Machine-learning estimates for possibly hypothetical materials (not simulated directly).

Calculations on amorphous La0.8Lu0.2O1.9 on monolayer MoTe2 with ML-r2SCAN with hybrid band edges (remark: a learned potential made the glass; this method failed a lab check) yield a conduction band offset ΔEc (positive if lower in MoTe2) of 3.13 eV.